Estimates, from a fitted model

Table. ML-estimated characteristic Debye temperature [kelvins].
Ba1 Ru2 Si2 294
Y0.48Er0.52Fe2 319
RbSbO3 340
Br3 Eu1 K1 151
Ba1 Cd4 O2 207
Se5 Sn1 Ta1 182
In1 Se2 Ta1 167
Ce2 Si5 V3 403